In place of calculations or measurements, all entries below give a machine-learned model's estimate of what the named method would yield. Some random noise has been added.

In the case of one Sb atom in place of a host Si atom at the interface of Si(111) with an overlayer of Sr (fcc) (remark: an idealized interface), the energy of segregation (dopant at the optimal interface site minus dopant in the semiconductor) from ML-r2SCAN is -2.0 eV.
Method: ML-r²SCAN+rVV10; property: work of separation (relaxed separated slabs minus the joined interface, per unit area, with the impurity on its preferred side); structure: the CoAl(110)/TiSi2(001) (C54 structure) interface after the addition of 6.4 atoms/nm² of F (remark: this method has passed no lab check, and failed one on pairs that react); value: 1.4 J/m2.
Applied to a substitutional Al atom at the interface between Nb5Si3 and Ge(111) (remark: an idealized interface), ML-r2SCAN gives the segregation energy per atom (most stable interface position minus a position inside the semiconductor) as -1.0 eV.
For interstitial Pt next to interstitial vanadium in α-quartz SiO2 (P3221), the ML-HSE06 pairing energy (neutral pair from neutral constituents, energy cost of separating the pair) is 2.12 eV.
Question: For Ni(001) bonded to Al2O3(11-20) (corundum structure) with Zr at 0.42 monolayer coverage in between (remark: not checked against measurements), what is the separation energy per unit area (after relaxation, impurity kept on the side that minimizes the energy) in ML-r2SCAN? Answer: 1.5 J/m2.
